{"compound": "Ir2TbHf", "space_group": "No. 63", "method": "ML-r²SCAN", "Poisson ratio": 0.348}